Compound  Symmetry  Method  Absorption of a small sphere in water (400 to 700 nm) [μm²/μm³]
Ba4SrMg2Ti4Cr5Rh5  P4/nmm  ML-r2SCAN  16.1
Ag4YZn3  Pmm2, orthorhombic  ML-r2SCAN  24.2
Ge2AsS  R-3m, rhombohedral  ML-r2SCAN+rVV10  8.73
Ti2VAlC  P4/mmm, tetragonal  ML-r2SCAN  10.4
Ca2Pt3Al2  Cmcm, orthorhombic  ML-r2SCAN  23.7
CoRh2Al4  P4/mmm, tetragonal  ML-r2SCAN  23.7
BaCaLa4  F-43m  ML-r2SCAN  23.5
Sc3Mg4In  Immm, orthorhombic  ML-r2SCAN  20.9
In3Ga5  Pmm2, orthorhombic  ML-r2SCAN  3.08
Ba4Al6Cd6HgPt3  C2/m, monoclinic  ML-r2SCAN  21.0
SrEr4Au5  P4/mmm, tetragonal  ML-r2SCAN  32.5
Y3AlSi3  C2/m, monoclinic  ML-r2SCAN  13.4
Mg3Ni4In2  P-3m1, trigonal  ML-r2SCAN  18.8
Sr2YZn4Ge4  Immm  ML-r2SCAN  11.3
InZrCS  P6_3mc, hexagonal  ML-r2SCAN  12.6
LaTbMn5Ge3B12  R-3m, rhombohedral  ML-r2SCAN  12.9
Tb4Hf2Zn3CdSi  Pmmm  ML-r2SCAN  17.4
Ce2Pd2Ga3  C2/m, monoclinic  ML-r2SCAN  18.7
La8Hf2Ga  C2/m  ML-r2SCAN  14.2
Ba3Ni2In4  C2/m  ML-r2SCAN  23.9
VCo16Ni7Sn8  I4/mmm, tetragonal  ML-r2SCAN  16.5
CoIr5Al4  P4/mmm  ML-r2SCAN  12.9
MoFe2Rh  Fm-3m, cubic  ML-r2SCAN  8.12
Y3Au7Al2  Cmmm, orthorhombic  ML-r2SCAN  26.5